Machine-learning estimates, not calculations

1. film of β-WP₂(010) on cementite-type Cr₃C(001): ML-predicted r²SCAN+rVV10 W_sep 5.18 J m⁻²
2. film of Pu2C3-type Y₂C₃(110) on hexagonal LiPd(0001): ML-predicted r²SCAN+rVV10 W_sep 2.7 J m⁻²
3. film of tetragonal NbPd₃(101) on orthorhombic Co₂Si(001): ML-predicted r²SCAN+rVV10 W_sep 5.15 J m⁻²
4. film of orthorhombic NiGe(101) on fcc Ni(111): ML-predicted r²SCAN+rVV10 W_sep 3.77 J m⁻²